Machine-learning estimates, not calculations

cubic ZnTe (zinc telluride) (space group F-43m, no. 216), Sn_i migration, zinc-blende, charge state 0; ML-estimated r²SCAN; migration barrier 0.69 eV
cubic TiN (titanium mononitride) (space group Fm-3m, no. 225), vacancy-assisted diffusion of substitutional Cd on N sites, rock-salt; estimated r²SCAN; migration barrier 3.42 eV